ML estimates for possibly hypothetical materials.

According to an ML model of a dielectric-dependent hybrid with spin–orbit coupling, LaAlO3/NaSbO3 on LaAlO3(001) (remark: this method failed a lab check) has a valence band offset (first layer relative to the second layer) of 0.87 eV.
At the ML model of a dielectric-dependent hybrid with spin–orbit coupling level, LaSc0.75Y0.25O3/NaTaO3 on LaInO3(001) (remark: this method failed a lab check) shows a valence band offset (first layer relative to the second layer) of -0.13 eV.
According to an ML model of a dielectric-dependent hybrid with spin–orbit coupling, β-Al0.5Ga1.5O3/β-Al1.5In0.5O3 on β-AlIn0.25Ga0.75O3(−201) (remark: this method failed a lab check) has a valence band offset (first layer relative to the second layer) of 0.01 eV.
According to an ML model of a dielectric-dependent hybrid with spin–orbit coupling, SrTiO3/AgTaO3 on SrTiO3(001) (remark: this method failed a lab check) has a valence band offset (first layer relative to the second layer) of -0.30 eV.
At the ML model of a dielectric-dependent hybrid with spin–orbit coupling level, YGa0.25Sc0.75O3/LaGa0.5Sc0.5O3 on PrScO3(001) (remark: this method failed a lab check) shows a valence band offset (first layer relative to the second layer) of 0.01 eV.
At the ML model of a dielectric-dependent hybrid with spin–orbit coupling level, Ba0.5Ca0.5HfO3/BaTiO3 on K0.5Ag0.5Ta0.25Nb0.75O3(001) (remark: this method failed a lab check) shows a valence band offset (first layer relative to the second layer) of -0.76 eV.
At the ML model of a dielectric-dependent hybrid with spin–orbit coupling level, SrTiO3/LaLuO3 on KTaO3(001) (remark: this method failed a lab check) shows a valence band offset (first layer relative to the second layer) of -0.15 eV.
According to an ML model of a dielectric-dependent hybrid with spin–orbit coupling, YInO3/Y0.5Bi0.5Ga0.75Lu0.25O3 on PrScO3(001) (remark: this method failed a lab check) has a valence band offset (first layer relative to the second layer) of -0.69 eV.
According to an ML model of a dielectric-dependent hybrid with spin–orbit coupling, β-Al0.75In0.5Ga0.75O3/β-Ga2O3 on β-Al0.75Ga1.25O3(010) (remark: this method failed a lab check) has a valence band offset (first layer relative to the second layer) of 0.12 eV.
According to an ML model of a dielectric-dependent hybrid with spin–orbit coupling, PbTi0.25Ge0.75O3/SrTiO3 on Na0.5Ag0.5SbO3(001) (remark: this method failed a lab check) has a valence band offset (first layer relative to the second layer) of 0.71 eV.
According to an ML model of a dielectric-dependent hybrid with spin–orbit coupling, Ca0.5Pb0.5TiO3/LaScO3 on KTaO3(001) (remark: this method failed a lab check) has a valence band offset (first layer relative to the second layer) of 1.23 eV.
At the ML model of a dielectric-dependent hybrid with spin–orbit coupling level, β-Al0.75Ga1.25O3/β-Al0.75In0.5Ga0.75O3 on β-In0.25Ga1.75O3(010) (remark: this method failed a lab check) shows a valence band offset (first layer relative to the second layer) of 0.03 eV.
According to an ML model of a dielectric-dependent hybrid with spin–orbit coupling, NaTaO3/AgSbO3 on SrHf0.25Ti0.75O3(001) (remark: this method failed a lab check) has a valence band offset (first layer relative to the second layer) of -0.90 eV.
According to an ML model of a dielectric-dependent hybrid with spin–orbit coupling, β-AlIn0.5Ga0.5O3/β-Al1.5Ga0.5O3 on β-Al0.25In0.25Ga1.5O3(010) (remark: this method failed a lab check) has a valence band offset (first layer relative to the second layer) of 0.08 eV.
According to an ML model of a dielectric-dependent hybrid with spin–orbit coupling, CaSnO3/NaSbO3 on SrTiO3(001) (remark: this method failed a lab check) has a valence band offset (first layer relative to the second layer) of 0.10 eV.
At the ML model of a dielectric-dependent hybrid with spin–orbit coupling level, β-AlGaO3/β-Al0.5In0.5GaO3 on β-Ga2O3(010) (remark: this method failed a lab check) shows a valence band offset (first layer relative to the second layer) of -0.22 eV.